| Formula | Symmetry | System | Functional | Remark | Result |
|---|---|---|---|---|---|
| IrO2 (110)/single-layer MoTe2 | - | - | ML-r2SCAN+rVV10 with HSE06 band edges | this method failed a lab check | electron barrier 1.3 eV |
| AgMg2GaSe4 | Cm | Mg_{Ga}, in the growth environment that most promotes this defect | ML-r2SCAN+rVV10 with HSE06 band edges | further charges may be stable | formation energy with Fermi level in mid gap 0.1 eV |
| Be12H10N2O4Se | P-1 | - | ML-r2SCAN+rVV10 | - | formation energy -1.2 eV per atom |
| amorphous Si0.6Hf0.4O1.71N0.19/GaN heterojunction | - | - | ML-r2SCAN with hybrid band edges | a learned potential made the glass; this method failed a lab check | electron barrier 2.9 eV |
| Ba2Mg3F10 | C2/m | Mn_{Mg} | ML-HSE06 | further charges may be stable | transition level above valence band (0/-1) 7.9 eV |
| YWN3 | Iba2 | (130) surface | ML-r2SCAN+rVV10 | - | ionization potential 4.8 eV |
| Zr5Te4 on GaAs(001) | - | - | ML-r2SCAN | - | interface energy 0.2 J/m² |
| GaSnO(BO3) | Pnma | evaluated at temperature T = 300 K | ML-r2SCAN | - | isotopically pure lattice thermal conductivity 5 W/(m K) |
| K3In(CS3)3 | Ama2 | - | ML-HSE06 | - | electronic permittivity 3.6 |
| AlP0.6875Sb0.3125/In0.1875Ga0.8125As heterojunction on a (110) Al0.875Ga0.125As substrate | - | - | ML-HSE06 + SOC | this method failed a lab check | hole barrier from the first layer into the second -0.3 eV |
| amorphous Ge-Ga-Se (6 at.% Ga and 5 at.% Se, balance Ge) | - | - | ML-r2SCAN+rVV10 | a learned potential made the glass | density 5.3 g/cm³ |
| MgAu deposited on Ge (111) | - | - | ML-r2SCAN with HSE06 band edges | this method failed a lab check | electron barrier 0.6 eV |
| AgZnPO4 | P21/c | Al on Zn's site | ML-HSE06 | further charges may be stable | transition level above valence band (+1/0) 3.4 eV |
| ZrBi deposited on ZnSe (110) | - | - | ML-r2SCAN | - | interface energy 0.0 J/m² |
| Ba(SeCN)2 | C2/c | - | ML-r2SCAN | - | static dielectric constant 7 |
| Hf5Fe2Cu2RuAu8 | I4/mmm | - | ML-r2SCAN | - | formation energy -0.4 eV per atom |
| ordered Sr1.5Ca1.5Gd2O6 | Cm | - | ML-r2SCAN, quasi-harmonic to first order | - | mean linear thermal expansion at 300 K by r2SCAN 11 10⁻⁶/K |
| ScCu4Si | F-43m | neutral Va_{Cu}, copper chemical potential at its upper limit | ML-r2SCAN | - | formation energy 0.4 eV |
| Al3Ca/amorphous SiO2 stack | - | - | ML-r2SCAN | a learned potential made the glass; this method failed a lab check | effective work function 3.1 eV |
| CdGaSiAs3(310) surface | C2221 | - | ML-r2SCAN | - | ionization potential 5.3 eV |
| Pd8PtGe2 | C2/m | - | ML-r2SCAN | - | predicted band gap 0.0 eV |
| (Pb4H8N10)F2·2H2O | P-1 | - | ML-r2SCAN+rVV10 | - | formation energy -0.5 eV per atom |
| film of Si2N2O (010) on RbAu (110) | - | - | ML-r2SCAN+rVV10 with HSE06 band edges | - | valence offset (film less substrate) -2.4 eV |
| Na2Ga6Ag4Te3O9 | C2 | - | ML-r2SCAN | - | mean lattice thermal conductivity with one isotope of each element at 300 K by the Boltzmann equation in r2SCAN 0.9 W/(m K) |